# Estimates from a network trained on simulations for materials that may not exist (not simulated directly)

With ML-r2SCAN+U, we obtain for Li2In2Co4BiF21 (P2/m) a rigidity modulus of 31 GPa.
Calculations on Be2Pb2SbP3 (C2) with ML-r2SCAN, from the Fermi surface yield a mean free-carrier plasma frequency ωpl of 1.5 eV.
With ML-r2SCAN meta-GGA, we obtain for amorphous Si77O18Cr5 (remark: a learned potential made the glass) a density of 3.2 g/cm^3.
With ML-r2SCAN meta-GGA, we obtain for K8LaAl7F40 (No. 14) a κL (avg., isotopically pure, 300 K, r2SCAN-BTE) of 0.7 W m-1 K-1.
Calculations on the P vacancy in Na3P7 (No. 19) with ML-DD-RSH-CAM (remark: further charges may be stable) yield a (0/1+) charge transition level above the VBM of 1.5 eV.
With ML-r2SCAN meta-GGA, we obtain for Ti6Rh5Zn (No. 12) a formation enthalpy of -0.7 eV atom⁻¹.
Calculations on amorphous SiAlYBON (24.7 at.% Si, 9 at.% Al, 7.6 at.% Y, 3.6 at.% B, 5.5 at.% O and 49.5 at.% N) with ML-r2SCAN with HSE06's shift (remark: a learned potential made the glass; this method failed a lab check) yield a predicted E_Tauc of 4.1 eV.
With ML-r2SCAN with HSE06 band edges, we obtain for LaRu2 on β-Ga2O3(001) (remark: this method failed a lab check) a Schottky barrier height for electrons of 0.0 eV.
With ML-r2SCAN with hybrid band edges, we obtain for amorphous Zn0.6Al0.4O0.73N0.31/GaN (remark: a learned potential made the glass; this method failed a lab check) a conduction band offset Ec(Zn0.6Al0.4O0.73N0.31) − Ec(GaN) of 0.3 eV.
With ML-r2SCAN meta-GGA, we obtain for CaAg2CdF6 (No. 14) an electron effective mass of 0.5 m0.
Calculations on Sr2La3Al20 (No. 10) with ML-r2SCAN meta-GGA yield a room-temperature resistivity of 33 μΩ cm.
Calculations on the (0001) surface of SrNa2S2 (No. 164) (from the bulk band edges) with ML-HSE06 hybrid DFT yield an E_vac − E_VBM of 4.2 eV.
With ML-HSE06, on the structure from r2SCAN, we obtain for SnW2O8 (P213) an ε∞ (HSE06) of 3.0.
Calculations on ScFeSb (No. 216) with ML-r2SCAN meta-GGA yield a mean linear CTE at 300 K of 11 10⁻⁶/K.
Calculations on ZnGa2SnAs4 (No. 82) with ML-r2SCAN+rVV10 yield a K0 of 70 GPa.
With ML-r2SCAN+rVV10, we obtain for Na2S2 (No. 189) a κL (avg., isotopically pure, 300 K, r2SCAN-BTE) of 2.2 W m-1 K-1.
Calculations on CaZrO3 (No. 99) (calculated at 300 K) with ML-r2SCAN meta-GGA yield a kL (no isotope scattering) of 4 W m-1 K-1.
With ML-r2SCAN meta-GGA, we obtain for Nb4MnFe5 (P4/mmm) an unscreened plasma frequency of 3.7 eV.
Calculations on wurtzite-derived Mg2PN3 with ML-HSE06 hybrid DFT yield a predicted bandgap energy of 5.2 eV.
Calculations on the β-In0.25Al0.75GaO3–β-Ga0.5Al1.5O3 heterointerface, (010) orientation, at the in-plane lattice constant of β-Al1.5In0.25Ga0.25O3 with an ML model of a dielectric-dependent hybrid with spin–orbit coupling (remark: this method failed a lab check) yield a valence band offset Ev(β-Al0.75In0.25GaO3) − Ev(β-Al1.5Ga0.5O3) of 0.2 eV.
Calculations on Hf2TaIr3 (No. 2) with ML-r2SCAN meta-GGA yield an unscreened plasma frequency of 3.1 eV.
With ML-r2SCAN meta-GGA, we obtain for the (01-18) surface of MgAl10O16 (R3m) (from the bulk band edges) an E_vac − E_VBM of 7.1 eV.
Calculations on BaGd2O4 (Pnma) with ML-r2SCAN, quasi-harmonic to first order yield a mean linear thermal expansion coefficient at 300 K from r2SCAN of 10 10⁻⁶/K.
Calculations on SrErF5 (R3) with ML-r2SCAN+rVV10 yield a K0 of 96 GPa.